Estimates, from a fitted model

For each compound: ML-estimated forbidden gap [electronvolts]; ML-estimated isotropic shear modulus [GPa]; ML-estimated θ_D [K]
Sr₃In₂As₆H₆O₁₈ is 4.10, 22.3, 302
Na₀.₉Li₀.₁B₃P₂S₁₀ is 3.36, 11.2, 262
NaLu0.95Y0.05O2 is 6.09, 64, 416
V3Cu2TeS6 is 0.31, 40.1, 329
Sn₂La₂Se₇ is 0.90, 23.7, 212
Sr₀.₃₂Ba₇.₆₈Sn₄S₁₅ is 2.52, 16.4, 202
Na₂MgGeS₄ is 3.57, 16.2, 301
Ge₂N is 1.18, 49.4, 379